Rough figures, taken from calculations and perturbed at random

At the approximate HSE level, Ca on Al's site next to Zn on Al's site in α-Al2O3 [R-3c] (remark: the host may rearrange around Ca_Al–Zn_Al(+1)) shows a (+/0) donor level above the valence band of 0.95 eV. According to approximate HSE, a Hf_Si-v_Si pair in β-trisilicon tetranitride (remark: Hf_Si–v_Si(-4) may not be converged; Hf_Si–v_Si can rearrange into a lower defect; v_Si(-4) may not be converged; v_Si can rearrange into a lower defect) has a binding energy of the complex ((Hf_Si-v_Si)^4- from Hf_Si^0 + v_Si^4-, positive = bound) of 2.06 eV. According to approximate HSE, P on Si's site next to a vacancy of O in α-quartz SiO2 [P3221] (remark: the host may rearrange around P_Si–v_O(+2)) has a binding energy of the complex ((P_Si-v_O)^2+ from P_Si^+ + v_O^+, positive = bound) of -0.04 eV. At the approximate HSE level, Ga on Si's site next to vanadium (V, which isn't a vacancy) on Si's site in 4H-SiC [P63mc] shows a (-/2-) double acceptor level above the valence band of 2.02 eV. According to approximate HSE, a W_Hf-Y_Zr pair in HfZrO4 (hafnium zirconate) [Pc] (chemically ordered alloy) has a (-/2-) double acceptor level above the valence band of 4.75 eV. According to approximate HSE, La on Hf's site next to La on Hf's site in monoclinic HfO2 [P21/c] has a binding energy of the complex (EF at the CBM, positive = bound) of 0.08 eV. At the approximate HSE level, a C_As-v_As pair in AlAs (aluminium arsenide) shows a binding energy of the complex (neutral pair from neutral constituents, positive = bound) of 2.18 eV. At the approximate r²SCAN level, Al migration by the interstitial mechanism in ZnSe [F-43m] (zinc-blende, charge +1) shows a 3D migration barrier of 0.79 eV. At the approximate HSE level, a Se_S-Ta_Mo pair in 2H-moly disulfide shows a binding energy of the complex ((Se_S-Ta_Mo)^- from Se_S^0 + Ta_Mo^-, positive = bound) of -0.47 eV. According to approximate HSE, the Zn_Si defect in Si (elemental silicon) has a (0/-) acceptor level below the conduction band of 0.71 eV. At the approximate HSE level, a v_Ge-Li_i pair in Ge (germanium) (remark: the atom fills the vacancy) shows a binding energy of the complex (neutral pair from neutral constituents, positive = bound) of 1.15 eV. According to approximate HSE, N on O's site next to P on Si's site in ZrSiO4 [I41/amd] has a (2+/+) double donor level above the valence band of 0.82 eV.